| compound | method | remark | electron injection barrier [eV] |
|---|---|---|---|
| Ti₄P₃ on AlAs(001) | ML-r2SCAN with HSE06 band edges | this method failed a lab check | 0.85 |
| ScGa₂ on GaN(0001) | ML-r2SCAN with HSE06 band edges | this method failed a lab check | 0.72 |
| Ti₂Cu₃ on InP(100) | ML-r2SCAN with HSE06 band edges | this method failed a lab check | 0.27 |
| ScGa on 6H-SiC(000-1) | ML-r2SCAN with HSE06 band edges | this method failed a lab check | 1.02 |